Si<sub>17</sub>C<sub>18</sub> (Cm), (010) slab; ML-DFT (r2SCAN); surface energy 2.97 J/m2
GaF3 (Fd-3m), (110) surface; ML-DFT (r2SCAN); surface energy 0.74 J/m2